Approximate values: calculated results with some random noise added.

[approximate r2SCAN+rVV10 with HSE06 band edges] The CBM of PtSSe relative to WSe2 for the 2D heterostructure PtSSe/tungsten diselenide is -0.49 eV.
Within the approximate r2SCAN+rVV10 approximation, the separation work for P-6m2 MoC(10-11) on P-3m1 BaMg2Sb2(10-11) (remark: this method failed a lab check: work of separation) takes the value 1.31 J/m².
The approximate HSE result for the acceptor level (0/−) above Ev of the H(i)-V(S) associate in 2H-MoS2 is about 0.4 eV.
The approximate r2SCAN+rVV10 with HSE06 band edges result for the VBM of PtSeS relative to LaOCl of the 2D heterostructure lanthanum oxychloride/PtSeS (remark: this method failed a lab check: barrier for holes) is 1.15 eV.
The entry for the As-doped a-Ti0.62(Si,Ge)0.38/Si0.5Ge0.5 contact (sample 1, dopant on Ge site 4 of the film, next to 4 Ti, 1 Ge and 2 Si) records the approximate r2SCAN (VASP, unrelaxed) ΦBn shift as 0.0 eV.
The approximate r²SCAN number for the energy barrier for three-dimensional migration of Ga migration by the vacancy mechanism in TiC (Fm-3m, rock-salt, on Ti's site, paired with a vacancy of Ti) (remark: The search reached its limit of time before it had tried every likely hop, so a lower path is likelier than usual; In r2SCAN the search met a form with two or more host atoms on other elements' sites, 3.9 eV under the path's top; The C atoms round a vacancy of Ti can bond to each other in many ways, of which a search meets only some) is 7.48 eV.
Method: approximate r2SCAN+rVV10 with HSE06 band edges; property: VBM of Mo0.25W0.75Te2 relative to LaOCl; structure: LaOCl on Mo0.25W0.75Te2 (remark: this method failed a lab check: barrier for holes); value: about 3.51 eV.
Within approximate HSE, the association energy for neutral defects (positive if bound) for the F(i)-Si(Zr) associate in monoclinic ZrO2 (#14) (remark: the host may rearrange around Si_Zr–F_i(0); Si_Zr–F_i can rearrange into a lower defect; the host may rearrange around F_i(0); F_i can rearrange into a lower defect) comes to 0.49 eV.
The table lists the approximate r²SCAN E_seg (relative to bulk Si0.5Ge0.5) for the Si0.5Ge0.5/Ge(001) heterojunction with an interfacial Ge or Si atom replaced by Be (at a coverage of 1.55 × 10¹⁴ atoms cm⁻²) (remark: the alloy is an ordered stand-in) as about -0.4 eV.
For reference, the approximate HSE transition level (5+/3+) above Ev for S on O's site next to Ti on Ga's site in β-Ga2O3 (C2/m) (remark: S_O–Ti_Ga(+5) may not be converged) is about 0.72 eV.
